Predictions of a model fitted to DFT for possibly hypothetical materials.

When amorphous La60Y20Ti13Mg7 oxide is calculated with an ML model of a learned potential, the density is 5.43 g cm⁻³.
We ran an ML model of a learned potential on amorphous Ta47Al26Si27 oxide and found that its density is 4.70 g cm⁻³.
We ran an ML model of a learned potential on amorphous S$_{0.69}$Si$_{0.16}$Ge$_{0.15}$ and found that its density is 1.91 g cm⁻³.
We ran an ML model of a learned potential on amorphous As59Al41 oxide and found that its density is 3.26 g cm⁻³.
We ran an ML model of a learned potential on amorphous AlYO$_x$ (Al:Y = 88:12) and found that its density is 3.27 g cm⁻³.
When amorphous S$_{0.49}$Sb$_{0.39}$Ge$_{0.12}$ is calculated with an ML model of a learned potential, the density is 4.17 g cm⁻³.
When amorphous As44Ge15S31Te10 is calculated with an ML model of a learned potential, the density is 3.91 g cm⁻³.
We ran an ML model of a learned potential on amorphous Ge$_{0.44}$Se$_{0.22}$Te$_{0.18}$Al$_{0.16}$ and found that its density is 4.63 g cm⁻³.
When amorphous Al47Si31Sc22 oxide is calculated with an ML model of a learned potential, the density is 2.84 g cm⁻³.
We ran an ML model of a learned potential on amorphous silicon yttrium scandium oxynitride (Si$_{0.56}$Y$_{0.29}$Sc$_{0.15}$O$_{1.229}$N$_{0.367}$) and found that its density is 3.60 g cm⁻³.
When amorphous Si96Ta4 oxynitride with 35% N is calculated with an ML model of a learned potential, the density is 2.85 g cm⁻³.
When amorphous Si55Sr36Ti9 oxynitride with 35% N is calculated with an ML model of a learned potential, the density is 3.49 g cm⁻³.
When amorphous Ni90Al10 oxide is calculated with an ML model of a learned potential, the density is 3.90 g cm⁻³.
When amorphous Te$_{0.54}$Ge$_{0.46}$ is calculated with an ML model of a learned potential, the density is 5.47 g cm⁻³.
When amorphous Se$_{0.41}$Si$_{0.32}$As$_{0.27}$ is calculated with an ML model of a learned potential, the density is 3.47 g cm⁻³.
We ran an ML model of a learned potential on amorphous Ga$_{0.46}$Sb$_{0.24}$Se$_{0.16}$Ge$_{0.14}$ and found that its density is 5.11 g cm⁻³.